# Output of a DFT surrogate (not simulated directly)

crystal	symmetry	theory	plasma frequency [eV]
Ga2Ni3Sr	No. 191	ML-DFT-r2SCAN	4.50
As4SY5	No. 71	ML-DFT-r2SCAN	3.39
Sc3Te4	No. 166	ML-r2SCAN+rVV10	2.39
Mn5Pd27Rh18W10	Cmcm	ML-DFT-r2SCAN	2.56
Ag4SF2	P2/m	ML-DFT-r2SCAN	1.36
K2NbRh3	No. 74	ML-DFT-r2SCAN	3.58
Fe5Ti4	No. 139	ML-DFT-r2SCAN	3.83
La2Pd5Pt5	No. 47	ML-DFT-r2SCAN	4.26